Surrogate-model predictions

At the ML-estimated r2SCAN+rVV10 level, a film of paraelectric BaAl2O4(0001) on trigonal Er2O2Se(0001) shows a work per unit area to separate the interface into two free surfaces of 1.49 J/m^2.
At the ML-estimated r2SCAN+rVV10 level, a film of orthorhombic ScGe(111) on tetragonal NbP(001) shows a work per unit area to separate the interface into two free surfaces of 3.33 J/m^2.
At the ML-estimated r2SCAN+rVV10 level, a film of tetragonal AlInAs2(100) [zincblende (110)] on cubic Cu3NbSe4(110) shows a work per unit area to separate the interface into two free surfaces of 0.83 J/m^2.
According to ML-estimated r2SCAN+rVV10, a film of TiSi2(001) (Fddd) on tetragonal Ca3BN3(110) (remark: this method failed a lab check: work of separation) has a work per unit area to separate the interface into two free surfaces of 2.01 J/m^2.
At the ML-estimated r2SCAN+rVV10 level, a film of orthorhombic PtGe2(110) on orthorhombic Cu2SnTe3(010) shows a work per unit area to separate the interface into two free surfaces of 0.65 J/m^2.
According to ML-estimated r2SCAN+rVV10, P42/mnm Ti2N(111) on Immm Li2PdO2(001) (remark: this method failed a lab check: work of separation) has a work per unit area to separate the interface into two free surfaces of 2.65 J/m^2.
At the ML-estimated r2SCAN+rVV10 level, P21/m ZrS3(001) on P42/mnm MnO2(110) shows a work per unit area to separate the interface into two free surfaces of 0.37 J/m^2.
At the ML-estimated r2SCAN+rVV10 level, a film of MAX-phase Zr2InN(0001) on cubic LiBr(110) (remark: this method failed a lab check: work of separation) shows a work per unit area to separate the interface into two free surfaces of 0.76 J/m^2.
At the ML-estimated r2SCAN+rVV10 level, a film of bcc W(111) on cubic AlP(100) (remark: this method failed a lab check: work of separation) shows a work per unit area to separate the interface into two free surfaces of 3.61 J/m^2.
According to ML-estimated r2SCAN+rVV10, AgMg(110)/Ti-terminated 211 MAX-structured Ti2GaC(0001) (remark: this method has passed no lab check, and failed one on pairs that react) has a reversible work per unit area to separate the interface into two free surfaces of 3.14 J/m^2.
According to ML-estimated r2SCAN+rVV10, a film of rhombohedral CaCO3(0001) on hexagonal MoSe2(0001) has a work per unit area to separate the interface into two free surfaces of 0.28 J/m^2.
At the ML-estimated r2SCAN+rVV10 level, a film of fcc Co(110) on ferroelectric orthorhombic ZrO2(100) (remark: this method failed a lab check: work of separation) shows a work per unit area to separate the interface into two free surfaces of 1.59 J/m^2.
At the ML-estimated r2SCAN+rVV10 level, Ir(001)/TiSi-terminated Mn5Si3-structured Ti5Si3(0001) (remark: this method has passed no lab check, and failed one on pairs that react) shows a reversible work per unit area to separate the interface into two free surfaces of 5.4 J/m^2.
According to ML-estimated r2SCAN+rVV10, a film of cubic HfO2(111) on trigonal SrMg2Sb2(0001) has a work per unit area to separate the interface into two free surfaces of 0.78 J/m^2.
According to ML-estimated r2SCAN+rVV10, a film of tetragonal Mo2B(101) on cubic PbSe(110) (remark: this method failed a lab check: work of separation) has a work per unit area to separate the interface into two free surfaces of 2.04 J/m^2.
At the ML-estimated r2SCAN+rVV10 level, a film of rhombohedral Sb2Te2Se(0001) on scheelite-type CaZnF4(112) shows a work per unit area to separate the interface into two free surfaces of 0.27 J/m^2.
According to ML-estimated r2SCAN+rVV10, a film of hexagonal ScTe(10-10) on TiSi2(001) (Fddd) has a work per unit area to separate the interface into two free surfaces of 1.1 J/m^2.
At the ML-estimated r2SCAN+rVV10 level, P41212 TeO2(110) on R-3m RbNdSe2(0001) shows a work per unit area to separate the interface into two free surfaces of 0.8 J/m^2.
According to ML-estimated r2SCAN+rVV10, a film of fcc Al(110) on orthorhombic Pt2Ge3(100) has a work per unit area to separate the interface into two free surfaces of 2.83 J/m^2.
According to ML-estimated r2SCAN+rVV10, I4/m Ti4O5(001) on I-43d Cu15Si4(100) has a work per unit area to separate the interface into two free surfaces of 1.98 J/m^2.
At the ML-estimated r2SCAN+rVV10 level, P63/mmc Ti3Al(10-10) on Cmce Ga(111) shows a work per unit area to separate the interface into two free surfaces of 3.35 J/m^2.
At the ML-estimated r2SCAN+rVV10 level, a film of CsCl-type YbIn(110) on rhombohedral LaCuO3(11-20) shows a work per unit area to separate the interface into two free surfaces of 3.85 J/m^2.
At the ML-estimated r2SCAN+rVV10 level, a film of antiperovskite Sr3BiN(110) on rhombohedral B6P(10-11) shows a work per unit area to separate the interface into two free surfaces of 1.3 J/m^2.
According to ML-estimated r2SCAN+rVV10, a film of orthorhombic Pd2B(110) on fcc Rh(111) has a work per unit area to separate the interface into two free surfaces of 3.46 J/m^2.